Note: every value here is a machine-learned estimate of the named method's result; none was calculated or measured. Some random noise has been added.

Modelling the Cu$_\text{Ge}$-V$_\text{Ge}$ associate in α-Ge with estimated HSE06 hybrid DFT, one finds that the pairing energy for neutral defects (> 0 is attractive) is 0.9 eV.
Estimated r2SCAN meta-GGA | the C_Si substitutional defect where Zn (hcp) meets Si(111) (remark: an idealized interface) | dopant segregation energy | -0.5 eV
If estimated HSE06 hybrid DFT is used for a Mg(Si)-Fe(Si) pair in β-N4Si3, the resulting Eb for neutral defects (isolated defects minus complex) is about 1.7 eV.
The estimated r2SCAN+rVV10 separation energy per unit area (after relaxation, impurity kept on the side that minimizes the energy) for the Ag(001)/MoB2(10-14) (rhombohedral MoB2 type) junction incorporating 1/3 ML of C (remark: this method has passed no lab check, and failed one on pairs that react) is 1.9 J m⁻².
For Ag at an interstitial site attached to a cluster of two Sb substituted next to a vacancy in diamond cubic Si, we find the estimated HSE06 hybrid DFT interstitial trapping energy (energy before capture minus energy after, neutral charge states throughout) to be 3.4 eV.
When Be on Ge's site next to interstitial Ru in zinc-blende SiGe (F-43m, an ordered alloy) is treated with estimated HSE06 hybrid DFT, the complex binding energy (neutral defects, isolated defects minus complex) is 1.6 eV.
